Estimated by a model fitted to DFT

1. InSe(0001) [P-6m2]/AgScSe2(0001) [P-3m1] interface: ML-r2SCAN+rVV10 work of interfacial separation 0.6 J m⁻²
2. NdSe(100) [Fm-3m]/Ba2ZnAs2(010) [Ibam] interface: ML-r2SCAN+rVV10 (remark: this method failed a lab check: work of separation) work of interfacial separation 0.6 J m⁻²
3. MgAu(110) [Pm-3m]/TiAl(001) [P4/mmm] interface: ML-r2SCAN+rVV10 work of interfacial separation 3 J m⁻²
4. Zr2Si(101) [I4/mcm]/PrHg(100) [Pm-3m] interface: ML-r2SCAN+rVV10 work of interfacial separation 2.6 J m⁻²